Approximate values from a learned model for possibly hypothetical materials

formula & space group & system & theory & remark & result \\
\hline
MnZn3Hf4N8 & Cm & - & ML-DFT (r2SCAN) & - & shear elastic modulus 91 GPa \\
single-layer arsenene/Os(10-10) interface & - & - & ML-r2SCAN+rVV10 with HSE06 band edges & this method failed a lab check & n-SBH 0.99 eV \\
crystalline VIr on amorphous HfO2 with 4.5 O/nm² between them & - & - & ML-DFT (r2SCAN) & a learned potential made the glass & unrelaxed Wad 3.52 J m-2 \\
monolayer MoSi2N4 on Td-MoTe2 & - & - & ML-r2SCAN+rVV10 & - & work per unit area to rigidly separate the interface 0.27 J m-2 \\
AgBeGaTe₃ & C222₁, No. 20 & (130) face & ML-r2SCAN+rVV10 & - & ionization potential (IP) 5.37 eV \\
Mn₂Co₈Ge₁₈RuPt₄ & I-42m, No. 121 & - & ML-DFT (r2SCAN) & - & predicted band gap Eg 0.00 eV \\
junction between β-(Al₀.₇₅Ga₀.₂₅)₂O₃ and β-AlGaO₃ (substrate: β-Al₀.₂₅Ga₁.₇₅O₃(−201)) & - & - & an ML model of a dielectric-dependent hybrid+SOC & this method failed a lab check & conduction band offset (β-AlGaO₃ relative to β-Al₁.₅Ga₀.₅O₃) -0.39 eV \\
single-layer PtTe₂/AuIn₂(111) interface & - & - & ML-r2SCAN+rVV10 & - & work per unit area to rigidly separate the interface 0.62 J m-2 \\
Al₂SiO₅(001) (andalusite structure)–Ag(001) interface & - & - & ML-r2SCAN+rVV10 with HSE06 band edges & - & n-SBH 3.48 eV \\
LaAg2SnPd12Au5 & I4/mmm & - & ML-DFT (r2SCAN) & - & compression modulus 149 GPa \\
Ta₃Cu₃O & I-42m, No. 121 & - & ML-DFT (r2SCAN) & without LO-TO splitting & highest-frequency Γ mode without LO–TO splitting 516 cm-1 \\
CrSc/a-HfO₂ & - & - & ML-DFT (r2SCAN) & a learned potential made the glass; this method failed a lab check & gate electrode EWF 3.34 eV \\
zinc germanium arsenide (ZnGeAs₂) & I-42d, No. 122 & Sn-on-Ge substitution (Sn_Ge) & ML-r2SCAN with HSE06 band edges & further charges may be stable & charge-state transition level (+1/0) referenced to the VBM 0.01 eV \\
Ca₂YEr₉Ga₁₇Ni₆ & Cm, No. 8 & - & ML-DFT (r2SCAN) & - & bulk resistivity at room temperature 59 μΩ·cm \\
Tl₃Lu/a-HfO₂ & - & - & ML-DFT (r2SCAN) & a learned potential made the glass; this method failed a lab check & gate electrode EWF 3.42 eV \\
Ca₂TiPoO₆ & Cm, No. 8 & - & ML-DFT (r2SCAN) & - & formation energy -2.69 eV/atom \\